Al2VCl8 (space group C2/c); ML-r2SCAN+U+rVV10; bandgap pressure coefficient αP: -36 meV/GPa
orthorhombic PbHfSe3 (space group Pnma); ML-r2SCAN+rVV10; bandgap pressure coefficient αP: -86 meV/GPa
orthorhombic Rb3Ca4Mn4TlBr20 (space group Pmc21); ML-r2SCAN+U+rVV10; bandgap pressure coefficient αP: -64 meV/GPa
monoclinic SrMoCl7 (space group P21); ML-r2SCAN+U; bandgap pressure coefficient αP: -50 meV/GPa
orthorhombic ZnNiF4 (space group Cmmm); ML-r2SCAN+U; bandgap pressure coefficient αP: 17 meV/GPa
tetragonal Cs2Li(NH2)3 (space group P42/m); ML-r²SCAN; bandgap pressure coefficient αP: 168 meV/GPa
triclinic neodymium disilicate (space group P-1); ML-r²SCAN (remark: 4f levels left out); bandgap pressure coefficient αP: 33 meV/GPa
rhombohedral NiIn2Se4 (space group R-3m); ML-r2SCAN+rVV10; bandgap pressure coefficient αP: 55 meV/GPa
C6H6SnNaN4 (space group P21/c); ML-r2SCAN+rVV10; bandgap pressure coefficient αP: -86 meV/GPa
tetragonal KBS2O8 (space group P4/ncc); ML-r²SCAN; bandgap pressure coefficient αP: 119 meV/GPa
LiSrHf2F11 (space group I4/m); ML-r²SCAN; bandgap pressure coefficient αP: 30 meV/GPa
BaY2MgCuGeS6 (space group P1); ML-r2SCAN+rVV10; bandgap pressure coefficient αP: -43 meV/GPa
dittmarite-type KNiPO4·H2O; ML-r2SCAN+U; bandgap pressure coefficient αP: 16 meV/GPa
tetragonal Ba2YMoO6 (space group I4/mmm); ML-r2SCAN+U; bandgap pressure coefficient αP: -10 meV/GPa
tetragonal Rb2GaSb2S8 (space group P4/nmm); ML-r²SCAN; bandgap pressure coefficient αP: -44 meV/GPa
monoclinic NiGaS2Cl (space group C2/m); ML-r2SCAN+rVV10; bandgap pressure coefficient αP: -20 meV/GPa
orthorhombic SrCaTa2O7 (space group Pnma); ML-r²SCAN; bandgap pressure coefficient αP: 15 meV/GPa
triclinic Pb6H15ClN2S (space group P-1); ML-r2SCAN+rVV10; bandgap pressure coefficient αP: -80 meV/GPa
monoclinic NaSr6LiAs4H2 (space group P21/c); ML-r²SCAN; bandgap pressure coefficient αP: -11 meV/GPa
orthorhombic GeVO4 (space group Cmmm); ML-r²SCAN; bandgap pressure coefficient αP: -2 meV/GPa
hexagonal BaCeZn3ScO7 (space group P63mc); ML-r²SCAN; bandgap pressure coefficient αP: -2 meV/GPa
triclinic Sn12O29 (space group P-1); ML-r2SCAN+U; bandgap pressure coefficient αP: 33 meV/GPa
rhombohedral CaRuF6 (space group R-3m); ML-r²SCAN; bandgap pressure coefficient αP: -5 meV/GPa
Mg31CuO32 (space group Pm-3m); ML-r2SCAN+U; bandgap pressure coefficient αP: -4 meV/GPa
Mg2Be4Te3S3 (space group P63cm); ML-r2SCAN+rVV10; bandgap pressure coefficient αP: -37 meV/GPa
SrGeTe2 (space group R3m); ML-r2SCAN+rVV10; bandgap pressure coefficient αP: -19 meV/GPa
monoclinic Si11H17LaO2 (space group P21); ML-r2SCAN+rVV10; bandgap pressure coefficient αP: -66 meV/GPa
triclinic Ra2CdB6O12 (space group P-1); ML-r²SCAN; bandgap pressure coefficient αP: 79 meV/GPa
orthorhombic LiGeOP (space group Pca21); ML-r²SCAN; bandgap pressure coefficient αP: 1 meV/GPa
CdCrSi4O10 (space group P4/ncc); ML-r2SCAN+U; bandgap pressure coefficient αP: -18 meV/GPa
triclinic C4H13NO6P2Zn (space group P-1); ML-r2SCAN+rVV10; bandgap pressure coefficient αP: 110 meV/GPa
trigonal LuTaV2O6 (space group P-3m1); ML-r2SCAN+U; bandgap pressure coefficient αP: -15 meV/GPa